All values below are estimates from a machine-learned model of what the named method would give, not calculations or measurements. Some random noise has been added.

At the ML-estimated r2SCAN+rVV10 level, the work of separation for an overlayer of Pd(111) on C-ended tungsten carbide-structured WC(0001) with Cl at 0.46 monolayer coverage at the buried interface (remark: this method has passed no lab check, and failed one on pairs that react) is 1.5 J m⁻².
The ML-estimated r2SCAN meta-GGA data give the interface segregation energy (referenced to the dopant inside the semiconductor, negative if the best interface site attracts it) for Sn on a host lattice site at the interface of Ge(110) with an overlayer of GdSi (remark: an idealized interface) as -0.57 eV.
In the case of Au(001) in contact with ZrO2(210) (polar orthorhombic hafnia type) across an interface containing 2.6 atoms/nm² of F (remark: this method failed a lab check: a work of adhesion's change between two substrates), the impurity-modified work of separation from ML-estimated r2SCAN+rVV10 is about 1.3 J m⁻².
What does ML-estimated r2SCAN meta-GGA give for the best-site segregation energy (interface minus semiconductor interior) of the Pt/Si(110) heterointerface hosting Ta at an interstitial site (remark: an idealized interface)? about -2.5 eV.
When diamond-cubic Ge (Fd3̄m) containing interstitial Cr attached to a vacancy with three Be on neighbouring lattice sites is treated with ML-estimated HSE06 hybrid DFT, the interstitial binding energy (relative to the existing neutral cluster and a distant neutral interstitial, positive if bound) is 2.0 eV.
Our ML-estimated r2SCAN meta-GGA estimate of the segregation energy (final minus initial energy as the dopant leaves the semiconductor interior for the best interface site) for substitutional Se on the Si site in the interfacial region of PdCu3/Si(111) (remark: an idealized interface) is -2.0 eV.
